According to ML-r²SCAN, Sr2HfMgZr2Zn6 (P-4) has a shear modulus G of 34.8 GPa.

According to ML-r2SCAN+U, LiTeP2O7 (P21) has a shear modulus G of 25.1 GPa.

At the ML-r²SCAN level, NpSc14Cr7Os7 (P4/mmm) shows a shear modulus G of 54 GPa.

According to ML-r²SCAN, TiW2N4 (Pnnm) has a shear modulus G of 181 GPa.

According to ML-r²SCAN, palladium sulfite (C2/m) has a shear modulus G of 12.7 GPa.

According to ML-r²SCAN, Ti2W2Ga3O (R-3m) has a shear modulus G of 90 GPa.

According to ML-r²SCAN, Ni4MgO5 (I4/m) has a shear modulus G of 113 GPa.

At the ML-r²SCAN level, TiPd9Al2 (P4/mmm) shows a shear modulus G of 65 GPa.